Crystal, Space group, System, Functional, Remark, Result
ZrCu2Sc, P63/mmc, (11-24) surface, ML-r²SCAN, -, vacuum work function 3.58 eV
Ti10GaBi6BN5, R-3m, (0001) surface, ML-r²SCAN, -, E_surf 0.08 J m⁻²
X1 phase Y2SiO5, -, "one yttrium and one silicon atom with their lattice sites swapped, charge: 0", ML-r²SCAN, -, energy cost of swapping two nearby atoms 4.74 eV
RuTi on top of SiO2, -, -, ML-r²SCAN, a learned potential made the glass; this method failed a lab check, effective workfunction Φ_eff 3.91 eV